Surrogate-model predictions

## monoclinic HfO₂, defect pair of Hf-site P and Na at an interstitial site
ML-hybrid DFT (HSE06) results
remark: shallow levels aren't counted
transition level below conduction band (0/-2): 1.05 eV